Output of a DFT surrogate for materials that may not exist (not first-principles results):

crystal & space group & system & method & surface energy γ [J/m2] \\
\hline
Ca₆Zn₅Ga & Cmmm, #65 & (010) facet & ML-DFT (r2SCAN) & 0.71 \\
Li₂BO₃ & R-3c, #167 & (10-14) facet & ML-DFT (r2SCAN) & 0.47 \\
LaPd₂In & P6₃/mmc, #194 & (0001) facet & ML-DFT (r2SCAN) & 1.09 \\
SOF₂ & P2₁, #4 & (111) facet & ML-r²SCAN+rVV10 & 0.14 \\
CdGe5Te6 & P3m1 & (01-12) surface & ML-DFT (r2SCAN) & 0.23 \\
KMo₆N₉ & P-62m, #189 & (11-20) facet & ML-DFT (r2SCAN) & 1.56 \\
Sc₃V₄As₂O₆ & Ibca, #73 & (100) facet & ML-DFT (r2SCAN) & 1.27 \\
Co₅Ni₂Pd₅ & P4/mmm, #123 & (001) facet & ML-DFT (r2SCAN) & 1.70 \\